# Estimates from a network trained on simulations (not first-principles results)

With ML-r2SCAN with hybrid band edges, we obtain for amorphous Hf<sub>0.9</sub>In<sub>0.1</sub>O<sub>1.95</sub> on InGaP<sub>2</sub> (remark: a learned potential made the glass; this method failed a lab check) an electron tunneling barrier of 1.60 eV.
Calculations on amorphous Lu0.9Hf0.1O1.55 on GaN with ML-r2SCAN with hybrid band edges (remark: a learned potential made the glass; this method failed a lab check) yield an electron tunneling barrier of 1.38 eV.
With ML-r2SCAN with hybrid band edges, we obtain for amorphous Zr<sub>0.8</sub>Ta<sub>0.2</sub>O<sub>2.1</sub> on GaN (remark: a learned potential made the glass; this method failed a lab check) an electron tunneling barrier of 1.31 eV.
With ML-r2SCAN with hybrid band edges, we obtain for amorphous Al<sub>2</sub>Mg<sub>2</sub>O<sub>5</sub> on Si<sub>3</sub>Ge (remark: a learned potential made the glass; this method failed a lab check) an electron tunneling barrier of 1.83 eV.
With ML-r2SCAN with hybrid band edges, we obtain for amorphous Lu0.9Zn0.1O1.45 on InAs (remark: a learned potential made the glass; this method failed a lab check) an electron tunneling barrier of 2.94 eV.
With ML-r2SCAN with hybrid band edges, we obtain for amorphous Al<sub>0.5</sub>Si<sub>0.5</sub>O<sub>1.07</sub>N<sub>0.46</sub> on InAs (remark: a learned potential made the glass; this method failed a lab check) an electron tunneling barrier of 3.96 eV.
With ML-r2SCAN with hybrid band edges, we obtain for amorphous In<sub>0.8</sub>Al<sub>0.2</sub>O<sub>1.5</sub> on GaP (remark: a learned potential made the glass; this method failed a lab check) an electron tunneling barrier of -1.36 eV.
Calculations on amorphous N0.7Ho0.3O2.2 on 4H-SiC with ML-r2SCAN with hybrid band edges (remark: a learned potential made the glass; this method failed a lab check; 4f levels left out) yield an electron tunneling barrier of 1.36 eV.